## Ce3NS3 (Pnma), Ce/S site exchange, charge: 0
ML-r2SCAN+rVV10 results
site-exchange energy for two neighboring atoms: 6.8 eV

## C13H14Ta2O4 (P21)
ML-r2SCAN+rVV10 results
average electron effective mass: 8 m_0

## Cs2AgH3 (C2/c)
ML-DFT (r2SCAN) results
hole effective mass: 1.9 m_0

## Li5AgB6C6 (R-3m)
ML-HSE06 with spin-orbit coupling where it matters, over all directions results
average electron effective mass: 0.4 m_0

## Si0.84375Ge0.15625/CdS grown on InP(110)
ML-HSE06 + spin-orbit coupling results
remark: this method failed a lab check
CBO (CdS relative to Si0.84375Ge0.15625): 0.0 eV

## AgAlTe2(101)/cubic CdS(110) heterojunction
ML-r2SCAN+rVV10 with HSE06 band edges results
VBO (AgAlTe2 relative to CdS): 1.1 eV

## NaC4 (Immm)
ML-DFT (r2SCAN) results
enthalpy of formation: 0.1 eV atom⁻¹

## In0.4375Al0.375Ga0.1875As/In0.25Al0.75Sb grown on InAs(001)
ML-HSE06 + spin-orbit coupling results
remark: this method failed a lab check
VBO (In0.4375Al0.375Ga0.1875As relative to In0.25Al0.75Sb): -0.4 eV

## AlSe (aluminum monoselenide) (P-6m2), bromine replacing selenium
ML-hybrid DFT (HSE06) results
remark: further charges may be stable
E(−1/0) - E_VBM: 1.7 eV

## amorphous Ge16As20Se34Te30
an ML model of a learned potential results
density: 4.7 g/cm^3

## TaHfOxNy glass (Ta:Hf = 89:11, O:N = 30:70)
ML-DFT (r2SCAN) results
remark: a learned potential made the glass
low-frequency dielectric constant: 27

## Co2HgAs2P4 (I-42m)
ML-DFT (r2SCAN) results
predicted Eg: 0.0 eV